# Machine-learning estimates for real and hypothetical materials (not first-principles results)

When a triclinic Ba4NaAg3O8(001) slab in P-1 is calculated with ML-r2SCAN+U+rVV10, the ionisation energy is 2.99 eV.
When rhombohedral ordered PbI0.4Br1.6 in R3m is calculated with ML-hybrid DFT (HSE06), the high-frequency relative permittivity is 4.85.
When a triclinic GdFe11O12(CO3)(SeO3)5(1-10) slab in P1 is calculated with ML-DFT (r2SCAN), the surface energy is 0.49 J/m².
When non-crystalline Mg24.4Ta13.2Ca2.4O59.9 is calculated with ML-r2SCAN with HSE06's shift (remark: a learned potential made the glass; this method failed a lab check), the estimated Tauc band gap is 5.06 eV.
We ran ML-DFT-PBEsol on orthorhombic LaPdIn2 in Cmcm and found that its estimated energy gap is 0.00 eV.
When W_{Cu} in cubic Ag3CuSe2 in I4_132 (growth conditions most conducive to defect formation) is calculated with ML-r2SCAN+rVV10 with HSE06 band edges (remark: further charges may be stable), the formation energy ΔEf with the Fermi level at the center of the bandgap is 3.13 eV.
We ran an ML model of a learned potential on amorphous Si85Ta15 oxide and found that its density ρ is 2.93 g/cm^3.
When orthorhombic MoB in Cmcm is calculated with ML-DFT (r2SCAN), the average linear thermal expansion coefficient at 300 K is 5.6 10⁻⁶/K.
When orthorhombic Li5ScS4 in Pmmn is calculated with ML-DFT (r2SCAN), the E_form is -1.66 eV atom⁻¹.
We ran ML-DFT (r2SCAN) on an orthorhombic SrSnS3(011) slab in Pnma and found that its surface energy is 0.44 J/m².
We ran ML-r2SCAN+rVV10 on an Ag2F (01-11)/ZnSiO3 (010) stack (remark: this method failed a lab check) and found that its ideal work of separation (W_sep) is 1.07 J/m².
When K2SiF6 (111) on In4Te3 (100) is calculated with ML-r2SCAN+rVV10 with HSE06 band edges, the valence band discontinuity ΔEv (positive if higher in K2SiF6) is -5.64 eV.
We ran ML-r2SCAN+U on cubic Lu5Cu3O12 in I2_13 and found that its effective mass of a hole (m*h) is 8.1 m_e.
We ran ML-DFT (r2SCAN) on rhombohedral Zn7Zr(AlO3)6 in R-3 and found that its total (electronic + ionic) dielectric constant is 12.8.
When AlSb (110) with a Pd3Te2 (010) overlayer is calculated with ML-r2SCAN+rVV10 with HSE06 band edges (remark: this method failed a lab check), the φBn is 1.02 eV.
When I4/mcm Ni2B(211) on Fm-3m Li2S(110), fit 3 is calculated with ML-r2SCAN+rVV10 with HSE06 band edges (remark: this method failed a lab check), the φBn is 1.56 eV.
We ran ML-r2SCAN+rVV10 with HSE06 band edges on Mg3P2O8 (011) with a Li (111) overlayer (remark: this method failed a lab check) and found that its φBn is 1.26 eV.
When a hexagonal AlTiSe3(0001) slab in P6_3/mmc is calculated with ML-r2SCAN+rVV10, the surface energy is 0.16 J/m².
When a hexagonal TlTi3N2(10-12) slab in P6_3/mmc is calculated with ML-r2SCAN+rVV10, the electron work function is 3.52 eV.
When a monoclinic PdAu2Ga8(20-1) slab in C2/m is calculated with ML-DFT (r2SCAN), the electron work function is 4.33 eV.
When GdY18Al5O36 in P-62c is calculated with ML-hybrid DFT (HSE06), the high-frequency relative permittivity is 3.50.
We ran ML-DFT (r2SCAN) on Li3ScMg4 in Im-3m and found that its shear elastic modulus is 17.6 GPa.
We ran ML-hybrid DFT (HSE06) on hexagonal DyAlO3 in P6_3cm (remark: 4f levels left out) and found that its estimated energy gap is 5.70 eV.
We ran ML-DFT (r2SCAN) on orthorhombic La3Zr3GaCu2 in Cmc2_1 and found that its estimated energy gap is 0.00 eV.
When Vac_{Zn} in trigonal Mg4Zn10Cd3S17 in P3m1 is calculated with ML-hybrid DFT (HSE06) (remark: further charges may be stable), the charge-state transition level (0/−1) referenced to the VBM is 0.93 eV.
We ran ML-r2SCAN with HSE06's shift on non-crystalline Hf20.6Si7.9Bi5.8O65.7 (remark: a learned potential made the glass; this method failed a lab check) and found that its estimated Tauc band gap is 4.53 eV.
When Si and Hf on each other's sites in Hf3SiO8 in I-42m (charge: 0) is calculated with ML-DFT (r2SCAN), the energy required to interchange two atoms on nearby lattice sites is 2.18 eV.
When Li_{Zn} in orthorhombic MgZn2S3 in Imm2 is calculated with ML-r2SCAN with HSE06 band edges (remark: further charges may be stable), the charge-state transition level (0/−1) referenced to the VBM is 0.56 eV.
We ran ML-r2SCAN with HSE06 band edges on a film of Y on ZnO (000-1) (remark: this method failed a lab check) and found that its φBn is -0.06 eV.
When monolayer PdS2 on Re(10-10) is calculated with ML-r2SCAN+rVV10, the unrelaxed work of separation W_sep is 5.27 J/m².
We ran ML-DFT (r2SCAN) on rhombohedral Pt2GaSi3 in R3m and found that its bulk modulus is 156 GPa.
We ran ML-r2SCANh on monoclinic BiZn16Rh15O16N16 in Cm and found that its E_form is -0.52 eV atom⁻¹.